* Tl2CdGeTe4 [I-42m, tetragonal]: ML-r2SCAN+rVV10 average linear thermal expansion coefficient at 300 K 19.1 10⁻⁶/K